Formula & Symmetry & System & Functional & Remark & Result \\
\hline
Ga3PTe3 & Pc & Te on P's site & ML-r2SCAN+rVV10 with HSE06 band edges & further charges may be stable & acceptor level (−1/0) above E$_{v}$ 0.8 eV \\
Li2CdNiF6 & R3 & (11-26) surface, from the bulk band edges & ML-HSE & - & VBM depth below vacuum 8.7 eV \\
Ba7Cu4HgIr4O24 & P2 & - & ML-r2SCAN+U & - & predicted energy band gap 0.5 eV \\
KInTe2 & C2/c & (001) surface & ML-r2SCAN+rVV10 & - & VBM depth below vacuum 5.2 eV \\
BaS$_{3}$ & P$\bar{4}$2$_{1}$m & Cl$_\text{S}$ & ML-HSE & further charges may be stable & donor level (0/+1) above E$_{v}$ 0.6 eV \\
1L GeS/TaSe$_{2}$ & - & - & ML-r2SCAN+rVV10 with HSE06 band edges & this method failed a lab check & Schottky barrier height for electrons 2.1 eV \\
AlPSZn & Pmm2 & - & ML-r2SCAN+rVV10, quasi-harmonic to first order & - & r²SCAN orientation-averaged coefficient of linear thermal expansion at room temperature 6 10⁻⁶/K \\
AlGaP$_{2}$S$_{8}$ & P222 & - & ML-DD-r2SCANH with spin-orbit coupling & - & predicted energy band gap 4.6 eV \\
O$_{4}$TiV & P2/c & - & ML-r²SCAN & - & bulk modulus K 232 GPa \\
VAu2 on Ge(110) & - & - & ML-r2SCAN with HSE06 band edges & this method failed a lab check & Schottky barrier height for electrons 0.6 eV \\
chalcopyrite As$_{2}$GeMg & - & V$_\text{As}$ (q = 0), As-rich conditions & ML-r²SCAN & - & E$_{f}$ 2.5 eV \\
AsFeSn(101) surface & Fmmm & - & ML-r2SCAN+rVV10 & - & surface energy γ 0.8 J m-2 \\
Cd$_{3}$Hg$_{8}$O$_{8}$Sr & P$\bar{1}$ & 300 K & ML-r²SCAN & - & k$_{L}$ (no isotope scattering) 1.3 W/m·K \\
NaTa$_{x}$Sb$_{1-x}$O$_{3}$ (x = 0.75)/PbZrO$_{3}$ heterojunction, strained to KNbO$_{3}$ (001) & - & - & an ML model of a dielectric-dependent hybrid+SOC & this method failed a lab check & conduction band lineup (second layer measured from the first layer) 0.0 eV \\
C$_{5}$F$_{2}$PS$_{3}$ & P6$_{3}$/mmc & - & ML-r2SCAN+rVV10 & - & modulus of rigidity 10 GPa \\
4H SiC(11$\bar{2}$0) covered by MgRh$_{2}$O$_{4}$(100) & - & - & ML-r2SCAN+rVV10 & this method failed a lab check & work of separation 4.0 J m-2 \\